formula & symmetry & system & theory & remark & result \\
\hline
a-Al$_{0.53}$Nb$_{0.43}$W$_{0.04}$O$_{1.99}$ & - & - & ML-r2SCAN meta-GGA & a learned potential made the glass & static dielectric constant 13.5 \\
a-Hf$_{0.8}$Tm$_{0.2}$O$_{1.9}$/InP interface & - & - & ML-r2SCAN with hybrid band edges & a learned potential made the glass; this method failed a lab check; 4f levels left out & electron barrier 2.65 eV \\
Pt$_{2}$Ag$_{4}$Sn$_{5}$ & C2/m, #12 & - & ML-r2SCAN meta-GGA & - & estimated band gap 0.00 eV \\
Re2Ga & P-31m & - & ML-r2SCAN meta-GGA & - & shear modulus 123 GPa \\
AuGeAs & C2, #5 & $\mathrm{O_{As}}$ & ML-HSE06 hybrid DFT & further charges may be stable & transition level above valence band (+1/0) 0.37 eV \\
Ba0.5Pb0.5TiO3/Ba0.5Pb0.5Hf0.5Ti0.5O3 on KNbO3(001) & - & - & an ML model of a dielectric-dependent hybrid + SOC & this method failed a lab check & hole barrier from the first layer into the second 0.14 eV \\
TcZrNi$_{4}$(100) slab & F$\bar{4}$3m, #216 & - & an ML model of the study of adsorption in HSE06+D4 (starting from r2SCAN+rVV10's structures) & - & adsorption energy of C by HSE06+D4 1.59 eV \\
TlB$_{15}$As$_{8}$P$_{8}$(100) slab & C2, #5 & - & ML-r2SCAN meta-GGA & - & surface energy 1.29 J/m2 \\